Machine-learning estimates, not calculations

Compound  Symmetry  System  Method  Remark  (2-/4-) CTL above the VBM [eV]
monoclinic HfO2  P21/c  Mn on Hf's site next to Sn on Hf's site  surrogate HSE06  shallow levels aren't counted  4.89